Estimates, from a fitted model

ML-estimated elastic constant C11 [GPa]:
CCr2SrGe2 | 210
TeBr4 | 15
Ho2BMo | 160
chromium germanide (Cr5Ge3) (No. 140) | 190
cesium thallium gold chloride (CsTl2Au2Cl9) | 21
Sc6Al7Cu16 (Fm-3m) | 160
CZn2 | 290
BiF4Na | 100